# Approximate values from a learned model (not simulated directly)

ML-r2SCAN with HSE06 band edges run on Na2Se in Pnn2, Se vacancy, in the growth that favours it most (remark: further charges may be stable) finished: midgap formation energy = -0.2 eV
an ML model of the study of a defect (r2SCAN, against HSE06's band edges, with one trapped carrier's self-interaction removed) run on orthorhombic Sr4Al6O13 in Iba2, no. 45, H_i center (remark: further charges may be stable) finished: defect formation enthalpy at mid-gap EF under the growth conditions most favourable to the defect = 0.7 eV
ML-r2SCAN with HSE06 band edges run on triclinic Na2ZrSi2O7 in P-1, no. 2, Zr_Na center, in the growth that favours it most (remark: further charges may be stable) finished: midgap formation energy = 0.2 eV
an ML model of the study of a defect (r2SCAN, against HSE06's band edges, with one trapped carrier's self-interaction removed) run on orthorhombic K5SbO5 in Fmmm, no. 69, As_K center (remark: further charges may be stable) finished: defect formation enthalpy at mid-gap EF under the growth conditions most favourable to the defect = 1.6 eV